Values estimated by a neural network for real and hypothetical materials (not calculations).

When Bi2Pd4Ir3 in P-1, No. 2 is calculated with ML-r2SCAN+rVV10, the ε″ (interband, 1.25 eV) is 43.6.

We ran ML-DFT (r2SCAN) on PdNa2Sb in F-43m, No. 216 and found that its ε″ (interband, 1.25 eV) is 2.34.

When LaYAg6 in C2/m is calculated with ML-DFT (r2SCAN), the ε″ (interband, 1.25 eV) is 22.8.

When Sc5PdIr4 in P4/mmm is calculated with ML-DFT (r2SCAN), the ε″ (interband, 1.25 eV) is 35.1.